Machine-learning estimates, not calculations

m-HfO2, Fe_Hf–Nb_Hf by ML-predicted HSE06 hybrid DFT (remark: shallow levels aren't counted) → (0/1+) thermodynamic transition level above the valence band edge 0.9 eV